Estimates, from a fitted model

Columns: ML-estimated compression modulus [GPa]; ML-estimated heat of formation [eV/at.]; ML-estimated thermal conductivity λ [W/(m K)]; ML-estimated modulus of rigidity [GPa]; ML-estimated θ_D [K]
Al17Zr2 is 86, -0.25, 34.4, 51, 470
Nb2N0.8Ge0.2 [P-31m] is 243, -0.80, 17.8, 114, 430
Hf6CuBi2 is 114, -0.34, 10.7, 60, 240
Ga2.33Ni1.67 is 133, -0.42, 60, 69, 400
Sr0.96Ca0.04Co2Al9 is 84, -0.35, 50, 61, 470
Sr4OF6 is 73, -4.00, 2.70, 37.2, 370
Ca3(AsO4)2 [R-3m] is 90, -2.60, 3.18, 42.7, 450
Nb0.99V0.01C0.964 is 298, -0.72, 61, 204, 790
SrCo2ReO6 is 129, -1.93, 3.10, 52, 380
PrV5O14 is 68, -2.58, 1.85, 26.4, 370
Mn3Fe3Co2O12 is 169, -1.74, 4.75, 63, 510
IrI3 is 22.8, -0.22, 2.01, 13.0, 130
Co2Te2O7 is 99, -1.24, 3.69, 59, 410
GdPd3B0.3325P0.0175 is 146, -0.81, 18.0, 48.0, 250
LaAlS3 is 81, -1.94, 1.66, 37.2, 340
Eu3In11 is 40.4, -0.42, 12.6, 18.3, 160
TaC0.9306Ru0.0594 is 326, -0.68, 26.1, 191, 540
MgAl2GeH12 is 26.5, 0.01, 3.80, 21.9, 510
CsAuI4 is 11.3, -0.66, 0.439, 5.5, 94
Ga2Si0.935O5.16F0.84H0.408 is 145, -2.54, 4.12, 73, 570
Ca2O is 41.1, -2.14, 78, 16.6, 340
TmZn2Si2 is 87, -0.41, 24.5, 48.1, 360
Zn0.92Fe0.08Se [F-43m] is 63, -0.81, 4.78, 26.4, 260
ZnC2N1.95Ga0.05 is 33.9, 0.10, 3.43, 10.8, 250
Na5P3Zr is 33.0, -0.73, 2.02, 20.5, 340
Co0.4Pt0.6 [P63/mmc] is 240, -0.10, 50.0, 91, 310
Na4Sr3Fe3Si2N9 is 84, -0.80, 3.04, 43.6, 420
NbO2Cl [Pm-3m] is 38.8, -2.45, 4.27, 33.9, 330
LaFeAsO0.9F0.1 is 88, -2.01, 3.07, 44.6, 310
Ag3Hg is 93, -0.02, 148, 21.9, 170
CrSCl is 20.0, -1.16, 6.5, 20.1, 300
Cs0.01Ag0.99CoO2.058 [P63/mmc] is 175, -0.96, 8.3, 58, 380